At the ML-DFT (r2SCAN) level, amorphous Ta0.54W0.46O2.73 (remark: a learned potential made the glass) shows a low-frequency dielectric constant of 15.1. According to ML-r²SCAN+rVV10 with HSE06 band edges, the Pd20Te7(01-12) [R-3]/lanthanum copper oxysulfide (101) [P4/nmm] interface (remark: this method failed a lab check) has an n-type Schottky barrier of 2.01 eV.